# Neural-network predictions

Task: estimate the ML-r2SCAN result for BaO24Sr7Ti8 (Pm-3m, no. 221) (at T = 300 K).
Answer: isotopically pure lattice thermal conductivity 4.0 W m⁻¹ K⁻¹

Q: What does ML-r2SCAN give for Rb3AgSi4 (Pmmn) (at 300 K)?
A: The isotopically pure lattice thermal conductivity is 0.64 W m⁻¹ K⁻¹.

Q: What does ML-r2SCAN+rVV10 give for Ba2Bi2Te5 (P-3m1, no. 164) (at T = 300 K)?
A: The isotopically pure lattice thermal conductivity is 1.34 W m⁻¹ K⁻¹.

Q: What does ML-r2SCAN+rVV10 give for As3Cs5Ge (Pnma, no. 62) (at T = 300 K)?
A: The isotopically pure lattice thermal conductivity is 0.308 W m⁻¹ K⁻¹.